Surrogate-model predictions for possibly hypothetical materials.

ML-r2SCAN+rVV10 with HSE06 band edges run on orthorhombic Ba2ZnSb2(010) on top of cubic BaSnO3(100) finished: valence offset (film less substrate) = 3.19 eV
ML-r2SCAN+rVV10 with HSE06 band edges run on tetragonal CdAs2(110) on top of hexagonal PrBr3(11-20) (remark: 4f levels left out) finished: valence offset (film less substrate) = 3.20 eV
ML-r2SCAN+rVV10 with HSE06 band edges run on chalcopyrite MgGeP2(001) on top of hexagonal PrBr3(10-10) (remark: 4f levels left out) finished: valence offset (film less substrate) = 1.95 eV
ML-r2SCAN+rVV10 with HSE06 band edges run on cubic PbS(100) on top of cubic CuI(100), coincidence cell 2 finished: valence offset (film less substrate) = -0.01 eV